formula, space group, functional, remark, result
Nb₃Mo/a-HfO₂ interface, -, ML-r2SCAN meta-GGA, a learned potential made the glass; this method failed a lab check, "Φm,eff 3.8 eV"
rhombohedral Mg₃₄AlZn₂₂Pd₃, "R32, no. 155", ML-revTPSS, -, predicted bandgap 0.0 eV
film of Pm-3m KHgF₃(100) on Pnma CaZrO₃(010), -, ML-r2SCAN+rVV10 with HSE06 band edges, -, valence band step from CaZrO₃ to KHgF₃ -0.1 eV
AlAs/In₀.₈₇₅Al₀.₀₆₂₅Ga₀.₀₆₂₅P heterojunction grown on InP(001), -, ML-HSE06 with spin–orbit coupling, this method failed a lab check, conduction band step from AlAs to In₀.₈₇₅Al₀.₀₆₂₅Ga₀.₀₆₂₅P -0.2 eV
trigonal ScIn₅S₄, "P-3, no. 147", ML-r2SCAN+rVV10, -, G-modulus 14 GPa
AlCu2, P6/mmm, ML-r2SCAN+rVV10, -, predicted bandgap 0.0 eV
CsAgThSe3, Cmcm, ML-HSE06 hybrid DFT, -, high-frequency relative permittivity 5.4
monoclinic V₅PS₃, "Cm, no. 8", ML-r2SCAN meta-GGA, -, ωp 1.5 eV